At the ML-r2SCAN+rVV10 level, Rb6SrCl8 [R-3, #148] shows a conduction-band effective mass of 0.5 m_e.
According to ML-DFT-HSE06, ordered Mg3As1.5P0.5 [P21/c, #14] has an estimated bandgap energy of 1.8 eV.
At the ML model of a dielectric-dependent hybrid+SOC level, Ba0.5Sr0.5Sn0.25Ge0.75O3/Ba0.5Pb0.5Sn0.5Ti0.5O3 on Ba0.5Pb0.5Sn0.5Ti0.5O3(001) (remark: this method failed a lab check) shows a conduction-band offset (second layer minus the first layer) of 2.4 eV.
According to ML-DFT-r2SCAN, Ba2Pt4Ga3Zn [P-4m2, #115] has a plasma frequency of 4.3 eV.
At the ML-r2SCAN+rVV10 with HSE06 band edges level, Sr(10-11) (P63/mmc) on a CaPdF6(01-12) (R-3) substrate (remark: this method failed a lab check) shows an n-SBH of 0.9 eV.
At the ML-DFT-r2SCAN level, FePt4Zn2Sn [P4/mmm, #123] shows an estimated bandgap energy of 0.0 eV.
According to ML-r2SCAN+rVV10 with HSE06 band edges, the RuAl(110)/ThO2(110) (fluorite type) interface has an n-SBH of 2.9 eV.
According to ML-DFT-HSE06, V(Ag) in CaAg2GeO4 [I222, #23] (remark: further charges may be stable) has a (0/-) acceptor level above the valence band of 0.3 eV.